Properties predicted by machine learning.

1. triclinic CuZn₃InS₅ in P1, no. 1, N on the S site: ML-r2SCAN with HSE06 band edges (remark: further charges may be stable) (0/-1) defect level above the top of the valence band 0.39 eV
2. tetragonal ordered Ga₀.₇₅Al₀.₂₅Sb in I4̄2m, no. 121, Sb on the Al site: ML-HSE06 (remark: further charges may be stable) (0/-1) defect level above the top of the valence band 1.28 eV
3. monoclinic Ba₃LaCuAs₄ in P2₁/m, no. 11, La on the Cu site: ML-HSE06 (remark: further charges may be stable) (0/-1) defect level above the top of the valence band 0.54 eV
4. half-Heusler DyPdBi, H interstitial: ML-r2SCAN with HSE06 band edges (remark: further charges may be stable; 4f levels left out) (0/-1) defect level above the top of the valence band 0.00 eV
5. tetragonal Mg₅SiSb₂ in I4̄m2, no. 119, Li on the Mg site: ML-r2SCAN+rVV10 with HSE06 band edges (remark: further charges may be stable) (0/-1) defect level above the top of the valence band 0.01 eV
6. cubic TlAl₃₁N₃₂ in P4̄3m, no. 215, Pd on the Al site: ML-HSE06 (remark: further charges may be stable) (0/-1) defect level above the top of the valence band 2.26 eV
7. Sc4In2O9 in P-1, In on O's site: ML-r2SCAN with HSE06 band edges (remark: further charges may be stable) (0/-1) defect level above the top of the valence band 4.05 eV
8. orthorhombic FrCsMgH₄ in Cmmm, no. 65, H vacancy: ML-DD-RSH-CAM (remark: further charges may be stable) (0/-1) defect level above the top of the valence band 4.61 eV
9. monoclinic Pr₂(HAsO₃)₃·H₂O in P2₁/c, no. 14, Ca on the Pr site: ML-HSE06 (remark: further charges may be stable; 4f levels left out) (0/-1) defect level above the top of the valence band 0.80 eV
10. monoclinic RbCdBO₃ in C2/m, no. 12, N on the O site: ML-HSE06 (remark: further charges may be stable) (0/-1) defect level above the top of the valence band 2.55 eV
11. Ga2AlN3 in Imm2, Mg on Al's site: ML-r2SCAN with HSE06 band edges (remark: further charges may be stable) (0/-1) defect level above the top of the valence band 0.68 eV
12. MgSe in F-43m, Se vacancy: ML-DD-RSH-CAM (remark: further charges may be stable) (0/-1) defect level above the top of the valence band 4.40 eV
13. tetragonal Ca₃Y₂O₆ in I4/mmm, no. 139, N on the O site: ML-HSE06 (remark: further charges may be stable) (0/-1) defect level above the top of the valence band 1.78 eV
14. tetragonal Al₂Sn(BO₃)₂F₂ in I4₁/amd, no. 141, Mg on the Al site: ML-HSE06 (remark: further charges may be stable) (0/-1) defect level above the top of the valence band 0.84 eV
15. rhombohedral ordered Mg₀.₅Cd₀.₅Te in R3m, no. 160, Cu on the Mg site: ML-r2SCAN+rVV10 with HSE06 band edges (remark: further charges may be stable) (0/-1) defect level above the top of the valence band 0.57 eV
16. Sc2WO6 in P42/mnm, Mg on Sc's site: ML-r2SCAN with HSE06 band edges (remark: further charges may be stable) (0/-1) defect level above the top of the valence band 0.65 eV
17. ZnAlPSe in R3m, P on Se's site: ML-r2SCAN+rVV10 with HSE06 band edges (remark: further charges may be stable) (0/-1) defect level above the top of the valence band 0.32 eV
18. zircon-type HfSiO₄, Nb on the Hf site: ML-r2SCAN with HSE06 band edges (remark: further charges may be stable) (0/-1) defect level above the top of the valence band 5.61 eV
19. monoclinic BeAs₂ in C2/c, no. 15, Sn on the As site: ML-DD-RSH-CAM (remark: further charges may be stable) (0/-1) defect level above the top of the valence band 0.14 eV
20. triclinic As₂S₃ in P1̄, no. 2, N on the As site: ML-r2SCAN+rVV10 with HSE06 band edges (remark: further charges may be stable) (0/-1) defect level above the top of the valence band 1.80 eV
21. cubic ScN in F4̄3m, no. 216, interstitial N: ML-DD-RSH-CAM (remark: further charges may be stable) (0/-1) defect level above the top of the valence band 2.51 eV
22. tetragonal LiZn₂GaSe₄ in I4̄2m, no. 121, I on the Se site: ML-r2SCAN with HSE06 band edges (remark: further charges may be stable) (0/-1) defect level above the top of the valence band 2.64 eV
23. tetragonal MgWO₄ in I4₁/a, no. 88, Mg on the W site: ML-HSE06 (remark: further charges may be stable) (0/-1) defect level above the top of the valence band 1.89 eV
24. monoclinic CuNbO₃ in C2/m, no. 12, Cu vacancy: ML-r2SCAN with HSE06 band edges (remark: further charges may be stable) (0/-1) defect level above the top of the valence band 0.47 eV
25. monoclinic LiReO₄ in C2/c, no. 15, Mo on the Re site: ML-HSE06 (remark: further charges may be stable) (0/-1) defect level above the top of the valence band 2.13 eV
26. trigonal Sr₇MgTa₃₂O₈₈ in P312, no. 149, Mg vacancy: ML-DD-RSH-CAM (remark: further charges may be stable) (0/-1) defect level above the top of the valence band 2.19 eV
27. tetragonal BaLiSeF in P4/nmm, no. 129, interstitial F: ML-r2SCAN with HSE06 band edges (remark: further charges may be stable) (0/-1) defect level above the top of the valence band 0.95 eV
28. RbTlAu2S2 in Amm2, interstitial Au: ML-r2SCAN with HSE06 band edges (remark: further charges may be stable) (0/-1) defect level above the top of the valence band 1.40 eV
29. Y3AlO6 in Cmc21, Mg on Al's site: ML-HSE06 (remark: further charges may be stable) (0/-1) defect level above the top of the valence band 0.77 eV
30. MgBaO2 in Pmc21, K on Ba's site: ML-HSE06 (remark: further charges may be stable) (0/-1) defect level above the top of the valence band 0.54 eV
31. rhombohedral BaTeF₆ in R3̄m, no. 166, N on the Te site: ML-HSE06 (remark: further charges may be stable) (0/-1) defect level above the top of the valence band 1.73 eV
32. monoclinic Ca₂P₂S₆ in P2₁/c, no. 14, C on the S site: ML-HSE06 (remark: further charges may be stable) (0/-1) defect level above the top of the valence band 2.13 eV